compound	space group	case	theory	remark	result
rhodium ditelluride/silicon (100) metal-semiconductor junction, with Sb segregated at the interface	-	-	ML-r2SCAN	-	specific interfacial energy 0.60 J/m2
RbGdMgSe3	Cmcm	Rb and Gd on each other's sites, charge: 0	ML-r²SCAN+rVV10	-	close anti-site pair energy 2.13 eV
RuCuZnSn	F4̄3m	(110) slab	ML-r2SCAN	-	E_vac − EF 4.68 eV
Rb₂BiWO₄(PO₄)	P1̄	-	ML-r2SCAN	-	average electron effective mass 3.6 mₑ
ScB12 on BP(110)	-	-	ML-r²SCAN with HSE06 band edges	this method failed a lab check	electron Schottky barrier 1.22 eV
Si-La-O-N glass (cation ratio Si:La = 50:50, N/(N+O) = 0.23)	-	-	ML-r2SCAN	a learned potential made the glass	formation energy -2.90 eV/atom
TlSn₂Br₅	Pna2₁	-	ML-r²SCAN+rVV10	-	bulk elastic modulus 15.9 GPa
film of cobalt (0001) on wurtzite-type zinc oxide (101̄0)	-	-	ML-r²SCAN+rVV10	this method failed a lab check	work of separation W_sep 1.82 J/m2